{"formula": "Sr7Ti22CaW3O33", "sg": "Cm", "case": "neutral O vacancy (VO), O-rich", "xc": "ML-r2SCAN", "defect formation enthalpy ΔHf [eV]": 5.5}
{"formula": "Tb2Pd5Mg5", "sg": "Cmmm", "case": "neutral Mg vacancy, Mg-rich", "xc": "ML-r2SCAN", "defect formation enthalpy ΔHf [eV]": 1.5}
{"formula": "Ra2SrCe3N6", "sg": "C2/c", "case": "neutral Ce vacancy, Ce-rich", "xc": "ML-r2SCAN", "defect formation enthalpy ΔHf [eV]": 7.6}
{"formula": "In3Hg2Se", "sg": "I4/mmm", "case": "neutral In vacancy (VIn), In-rich", "xc": "ML-r2SCAN+rVV10", "defect formation enthalpy ΔHf [eV]": 0.3}